Neural-network predictions for materials that may not exist (not calculations):

## Mo6FeIr3N2 [P21], neutral vacant N site, N-rich
ML-DFT (r2SCAN) results
ΔEf: 1.98 eV

## ZnSc11W12O48 [P1], neutral O vacancy, O-rich
ML-DFT (PBEsol) results
ΔEf: 4.91 eV

## Li3La3VRh3O12 [P63/mmc], neutral vacant O site, O-rich
ML-DFT (r2SCAN) results
ΔEf: 3.59 eV

## Nb5Sb5Pd6 [P4bm], neutral vacant Nb site, Nb-rich
ML-DFT (r2SCAN) results
ΔEf: 1.24 eV

## TaAlB [Cmcm], neutral vacant Ta site, Ta-rich
ML-DFT (r2SCAN) results
ΔEf: 2.59 eV

## Pd4Ge5Al [P4/m], neutral vacant Pd site, Pd-rich
ML-DFT (r2SCAN) results
ΔEf: 1.63 eV

## SrCuIn2 [Cmcm], neutral vacant Sr site, Sr-rich
ML-DFT (r2SCAN) results
ΔEf: 2.29 eV

## YbB9Pb2 [Ima2], neutral vacant B site, B-rich
ML-DFT (PBEsol) results
ΔEf: 2.10 eV

## Zr2MoZn [P4/mmm], neutral vacant Zn site, Zn-rich
ML-DFT (r2SCAN) results
ΔEf: 2.05 eV

## CsRb2AlS3 [C2/m], neutral vacant S site, S-rich
ML-r²SCAN+rVV10 results
ΔEf: 4.13 eV

## SiNi3Ge2C6O18 [F222], neutral vacant O site, O-rich
ML-r²SCAN+U results
ΔEf: 4.21 eV

## NbCoNiIn [F-43m], neutral vacant Ni site, Ni-rich
ML-DFT (r2SCAN) results
ΔEf: 0.94 eV

## Pt8Se7 [P-3m1], neutral vacant Se site, Se-rich
ML-r²SCAN+rVV10 results
ΔEf: 2.74 eV

## Ga3Ge3BO4 [P-42m], neutral Ga vacancy, Ga-rich
ML-r²SCAN+rVV10 results
ΔEf: 2.22 eV

## tungsten carbide [P-6m2], neutral vacant C site, C-rich
ML-DFT (r2SCAN) results
ΔEf: 2.88 eV

## ErMnSi4 [Pbam], neutral vacant Si site, Si-rich
ML-DFT (r2SCAN) results
ΔEf: 1.04 eV

## beryllium [P4132], neutral vacancy, Be-rich
ML-DFT (r2SCAN) results
ΔEf: 1.40 eV

## LiCd2GaS4 [Pmn21], neutral vacant Ga site, Ga-rich
ML-DFT (r2SCAN) results
ΔEf: 5.48 eV

## Nb3Te4 [C2/m], neutral Nb vacancy, Nb-rich
ML-r²SCAN+rVV10 results
ΔEf: 0.50 eV

## Sb4GeTe7 [P-3m1], neutral Ge vacancy, Ge-rich
ML-r²SCAN+rVV10 results
ΔEf: 0.01 eV

## TlYO3 [Pnma], neutral vacant Y site, Y-rich
ML-DFT (r2SCAN) results
ΔEf: 12.98 eV

## Ba4SrRu6O22 [Pmmm], neutral vacant O site, O-rich
ML-r²SCAN+U results
ΔEf: 0.07 eV

## RbHf2N3 [P-3m1], neutral N vacancy, N-rich
ML-DFT (r2SCAN) results
ΔEf: 4.02 eV

## TbAgAs2 [Pnma], neutral Tb vacancy, Tb-rich
ML-DFT (r2SCAN) results
ΔEf: 5.63 eV

## CsInB2N2 [P63/mmc], neutral vacant N site, N-rich
ML-DFT (r2SCAN) results
ΔEf: 6.60 eV

## LaB3O6 [P41], neutral O vacancy, O-rich
ML-DFT (r2SCAN) results
ΔEf: 5.97 eV

## CsCuO [I4/mmm], neutral vacant O site, O-rich
ML-DFT (r2SCAN) results
ΔEf: 4.23 eV

## Ca3ZnGe5O14 [P-4m2], neutral Ca vacancy, Ca-rich
ML-DFT (r2SCAN) results
ΔEf: 10.82 eV

## SrAl2SiN4 [I-42m], neutral N vacancy, N-rich
ML-DFT (r2SCAN) results
ΔEf: 5.04 eV

## SrMg2Bi2 [P-3m1], neutral Mg vacancy, Mg-rich
ML-DFT (r2SCAN) results
ΔEf: 2.26 eV

## ZnN2 [P21/c], neutral vacant N site, N-rich
ML-DFT (r2SCAN) results
ΔEf: 1.17 eV

## Hg7ZnTe8 [F-43m], neutral Zn vacancy, Zn-rich
ML-r²SCAN+rVV10 results
ΔEf: 1.87 eV